Approximate values from a learned model (not calculations):

Calculations on CrNb on amorphous SiO2 with ML-r²SCAN (remark: a learned potential made the glass) yield a unrelaxed work of separation of 2.08 J/m².

With ML-r²SCAN, we obtain for a-HfSiO4 covered by Cd3Pt, interfacial oxygen 2 nm⁻² (remark: a learned potential made the glass) a unrelaxed work of separation of 1.43 J/m².

Calculations on a-Al2O3 covered by In3Sn, interfacial oxygen 2 nm⁻² with ML-r²SCAN (remark: a learned potential made the glass) yield a unrelaxed work of separation of 1.50 J/m².

With ML-r²SCAN, we obtain for a-Al2O3 covered by Ca3Zn (remark: a learned potential made the glass) a unrelaxed work of separation of 2.77 J/m².

Calculations on a-Al2O3 covered by crystalline Mo3TaN4, interfacial oxygen 2 nm⁻² with ML-r²SCAN (remark: a learned potential made the glass) yield a unrelaxed work of separation of 2.77 J/m².

Calculations on a-HfO2 covered by crystalline ZrNi with ML-r²SCAN (remark: a learned potential made the glass) yield a unrelaxed work of separation of 3.67 J/m².

Calculations on a-HfO2 covered by crystalline Ta3MoC4 with ML-r²SCAN (remark: a learned potential made the glass) yield a unrelaxed work of separation of 1.84 J/m².

Calculations on a-HfSiO4 covered by crystalline Mo3HfN4 with ML-r²SCAN (remark: a learned potential made the glass) yield a unrelaxed work of separation of 1.41 J/m².

Calculations on crystalline WAlN2 on amorphous SiO2 with ML-r²SCAN (remark: a learned potential made the glass) yield a unrelaxed work of separation of 1.61 J/m².

Calculations on a-HfO2 covered by Mo3Pt with ML-r²SCAN (remark: a learned potential made the glass) yield a unrelaxed work of separation of 2.70 J/m².

Calculations on a-SiO2 covered by Ba3Os with ML-r²SCAN (remark: a learned potential made the glass) yield a unrelaxed work of separation of 2.50 J/m².

Calculations on a-Al2O3 covered by Mo3Sn, interfacial oxygen 7 nm⁻² with ML-r²SCAN (remark: a learned potential made the glass) yield a unrelaxed work of separation of 1.76 J/m².